Estimated by a model fitted to DFT

compound & functional & remark & W$_{sep}$ [J/m2] \\
\hline
Pm$\bar{3}$m Pd$_3$Sn(100) on a P6/mmm YCu$_5$(10$\bar{1}$0) substrate & ML-estimated r²SCAN+rVV10 & - & 3.77 \\
Ca(111)/N-terminated TaN(0001) (tungsten carbide structure) interface & ML-estimated r²SCAN+rVV10 & this method has passed no lab check, and failed one on pairs that react & 4.53 \\